Machine-learning estimates, not calculations

| crystal | method | remark | work of separation [J/m²] |
|---|---|---|---|
| ScGe (111)/PrHg (100) | ML-estimated r2SCAN+rVV10 | - | 1.93 |
| I4/mmm TiGa3(001) on Pnma Ni2Si(001) | ML-estimated r2SCAN+rVV10 | - | 3.45 |
| TmTl (111)/PbI2 (0001) | ML-estimated r2SCAN+rVV10 | this method failed a lab check: work of separation | 1.12 |
| ScSb (100)/MnPt (110) | ML-estimated r2SCAN+rVV10 | - | 2.33 |
| Ce(111) on ZrSiO4(100) (zircon structure) | ML-estimated r2SCAN+rVV10 | this method failed a lab check: a work of adhesion's change between two substrates | 1.62 |
| YGe3 (010)/CaF2 (110) | ML-estimated r2SCAN+rVV10 | this method failed a lab check: work of separation | 1.25 |
| Nb3S4 (10-10)/GaAs (110) | ML-estimated r2SCAN+rVV10 | this method failed a lab check: work of separation | 1.14 |
| In (110)/Sn (100) | ML-estimated r2SCAN+rVV10 | - | 0.93 |
| Fd-3m YPt2(111) on Fd-3m Si(100) | ML-estimated r2SCAN+rVV10 | this method failed a lab check: work of separation | 3 |
| LaNi2 (100)/cubic LaAlO3 (110) | ML-estimated r2SCAN+rVV10 | this method failed a lab check: work of separation | 1.48 |
| Fm-3m BaF2(111) on Fm-3m SrO(100) | ML-estimated r2SCAN+rVV10 | - | 0.54 |
| LaCd (111)/Ti3AlC2 (0001) | ML-estimated r2SCAN+rVV10 | - | 2.58 |
| Ta2C (01-11)/Al (100) | ML-estimated r2SCAN+rVV10 | - | 3.11 |
| ZnRh2O4 (110)/SrCl2 (110) | ML-estimated r2SCAN+rVV10 | - | 1.19 |
| PdHg (101)/Rh (111) | ML-estimated r2SCAN+rVV10 | - | 3.06 |
| FeRh (110)/B6As (10-11) | ML-estimated r2SCAN+rVV10 | this method failed a lab check: work of separation | 3.99 |
| I4/m Zr5Te4(100) on Fm-3m InTe(111) | ML-estimated r2SCAN+rVV10 | - | 0.77 |
| SrBi2Ta2O9 (100)/K3OI (100) | ML-estimated r2SCAN+rVV10 | - | 1.95 |
| V5Si3 (100)/RbCl (100) | ML-estimated r2SCAN+rVV10 | this method failed a lab check: work of separation | 0.75 |
| Fddd TiGe2(010) on Pm-3m FeNi3(111) | ML-estimated r2SCAN+rVV10 | - | 3.31 |
| Ti8C5 (0001)/LaRh2 (111) | ML-estimated r2SCAN+rVV10 | - | 3.19 |
| P-4m2 Ga2AsP(112) [zincblende (110)] on F-43m AlSb(110) | ML-estimated r2SCAN+rVV10 | - | 0.8 |
| Fm-3m Ag(100) on Pm-3m LaPb3(111) | ML-estimated r2SCAN+rVV10 | - | 1.57 |
| V2AlC (0001)/WP2 (021) | ML-estimated r2SCAN+rVV10 | - | 3.84 |
| Mo3Ge (110)/Co2Si (100) | ML-estimated r2SCAN+rVV10 | - | 5.2 |
| Nd2O2Se (0001)/AlAs (110) | ML-estimated r2SCAN+rVV10 | - | 0.83 |
| Pd (100)/TmAu (110) | ML-estimated r2SCAN+rVV10 | - | 3.91 |
| Pt (110)/ZrGeTe4 (010) | ML-estimated r2SCAN+rVV10 | this method failed a lab check: work of separation | 1.98 |
| Ba3Nb2O8 (01-12)/Cu2CdSiS4 (010) | ML-estimated r2SCAN+rVV10 | - | 0.63 |
| CrB (021)/VB2 (10-11) | ML-estimated r2SCAN+rVV10 | - | 5.3 |
| Co2Si (001)/V3Si (100) | ML-estimated r2SCAN+rVV10 | - | 4.43 |
| Cr (100)/NaI (110) | ML-estimated r2SCAN+rVV10 | this method failed a lab check: work of separation | 0.49 |